Estimated by a model fitted to DFT

{"compound": "P42/mnm MoO2(100) on I4/mcm CuAl2(110)", "method": "estimated r2SCAN+rVV10", "work of separation [J/m²]": 2.46}
{"compound": "trigonal Sb₂Te(0001)/cubic GaP(100) interface", "method": "estimated r2SCAN+rVV10", "remark": "this method failed a lab check: work of separation", "work of separation [J/m²]": 0.44}
{"compound": "monoclinic Sb₂AsS₂(201̄)/orthorhombic Sb₂S₃(100) interface", "method": "estimated r2SCAN+rVV10", "work of separation [J/m²]": 0.33}
{"compound": "tetragonal Ir₃Si(001)/cubic PbTe(100) interface", "method": "estimated r2SCAN+rVV10", "remark": "this method failed a lab check: work of separation", "work of separation [J/m²]": 2.17}
{"compound": "Im-3m Nb(110) on P21/m Pt6Si5(001)", "method": "estimated r2SCAN+rVV10", "work of separation [J/m²]": 4.3}
{"compound": "orthorhombic Hf₃AlN(001)/rhombohedral Bi₂Te₃(0001) interface", "method": "estimated r2SCAN+rVV10", "remark": "this method failed a lab check: work of separation", "work of separation [J/m²]": 1.91}
{"compound": "I4/mmm Ba2PbO4(001) on I-42m Cu2CdGeTe4(001)", "method": "estimated r2SCAN+rVV10", "work of separation [J/m²]": 0.76}
{"compound": "tetragonal Mo₅Si₃(110)/orthorhombic FeSe₂(010) interface", "method": "estimated r2SCAN+rVV10", "remark": "this method failed a lab check: work of separation", "work of separation [J/m²]": 2.31}
{"compound": "hexagonal PdTe(101̄0)/tetragonal ZnGeAs₂(101) interface", "method": "estimated r2SCAN+rVV10", "remark": "this method failed a lab check: work of separation", "work of separation [J/m²]": 0.53}
{"compound": "cubic RhSi(100)/hexagonal Nb₃Se₄(101̄0) interface", "method": "estimated r2SCAN+rVV10", "work of separation [J/m²]": 1.56}
{"compound": "cubic CaSe(100)/cubic ZnSe(110) interface", "method": "estimated r2SCAN+rVV10", "work of separation [J/m²]": 0.29}
{"compound": "Pm-3n W(111) on P63/mcm Ti5Si3(0001)", "method": "estimated r2SCAN+rVV10", "work of separation [J/m²]": 5.42}
{"compound": "P4/nmm Ta2Se(001) on P4/mmm PdHg(101)", "method": "estimated r2SCAN+rVV10", "work of separation [J/m²]": 0.8}
{"compound": "monoclinic Pt₃Si(101̄)/L12 NbRh₃(100) interface", "method": "estimated r2SCAN+rVV10", "work of separation [J/m²]": 4.38}
{"compound": "B2 LiTl(110)/hexagonal Hf₅Ge₃(101̄0) interface", "method": "estimated r2SCAN+rVV10", "work of separation [J/m²]": 2.25}
{"compound": "orthorhombic Ru₅Si₃(110)/body-centered cubic Nb(110) interface", "method": "estimated r2SCAN+rVV10", "work of separation [J/m²]": 4.88}
{"compound": "B2 TmTl(110)/rhombohedral Sr₃P₂O₈(011̄2) interface", "method": "estimated r2SCAN+rVV10", "remark": "this method failed a lab check: work of separation", "work of separation [J/m²]": 1.44}
{"compound": "C2/m TaSb2(001) on Pbcn V2C(010)", "method": "estimated r2SCAN+rVV10", "work of separation [J/m²]": 4.34}
{"compound": "hexagonal Nb₃S₄(101̄0)/B2 ThTe(110) interface", "method": "estimated r2SCAN+rVV10", "work of separation [J/m²]": 1.64}
{"compound": "hexagonal MnAs(101̄0)/tetragonal BaSrTi₂O₆(110) [perovskite (100)] interface", "method": "estimated r2SCAN+rVV10", "remark": "this method failed a lab check: work of separation", "work of separation [J/m²]": 0.68}
{"compound": "cubic Co₂MnGa(100)/tetragonal AlGaAs₂(001) [zincblende (100)] interface", "method": "estimated r2SCAN+rVV10", "remark": "this method failed a lab check: work of separation", "work of separation [J/m²]": 2.36}
{"compound": "AgMg(110) in contact with B-ended MgB₂(0001) (aluminium diboride type)", "method": "estimated r2SCAN+rVV10", "remark": "this method has passed no lab check, and failed one on pairs that react", "work of separation [J/m²]": 3.33}
{"compound": "orthorhombic VB(010)/hexagonal CdSe(101̄0) interface", "method": "estimated r2SCAN+rVV10", "remark": "this method failed a lab check: work of separation", "work of separation [J/m²]": 1.74}
{"compound": "monoclinic BiO₂(100)/cubic CaO(100) interface", "method": "estimated r2SCAN+rVV10", "work of separation [J/m²]": 0.54}
{"compound": "cubic RbI(110)/orthorhombic AlGaN₂(010) [wurtzite (10-10)] interface", "method": "estimated r2SCAN+rVV10", "work of separation [J/m²]": 0.53}
{"compound": "half-Heusler LiAlSi(100)/cubic SrS(100) interface", "method": "estimated r2SCAN+rVV10", "work of separation [J/m²]": 1.29}
{"compound": "B32 LiGa(110)/tetragonal Cu₂ZnSiTe₄(110) interface", "method": "estimated r2SCAN+rVV10", "remark": "this method failed a lab check: work of separation", "work of separation [J/m²]": 0.98}
{"compound": "monoclinic PbTi₃O₇(001)/rhombohedral RbTmO₂(101̄4) interface", "method": "estimated r2SCAN+rVV10", "work of separation [J/m²]": 1.61}
{"compound": "Fd-3m LiZn(100) on Cmcm YGe3(010)", "method": "estimated r2SCAN+rVV10", "work of separation [J/m²]": 1.79}
{"compound": "TaN(112̄0) (P6̄2m)/tetragonal Ba₂ZnN₂(001) interface", "method": "estimated r2SCAN+rVV10", "remark": "this method failed a lab check: work of separation", "work of separation [J/m²]": 1.51}
{"compound": "cubic MgAu(100)/high-temperature BaSiO₃(001) interface", "method": "estimated r2SCAN+rVV10", "remark": "this method failed a lab check: work of separation", "work of separation [J/m²]": 0.71}
{"compound": "Sc(0001) in contact with SiO₂(110) (rutile structure)", "method": "estimated r2SCAN+rVV10", "remark": "this method failed a lab check: a work of adhesion's change between two substrates", "work of separation [J/m²]": 2.63}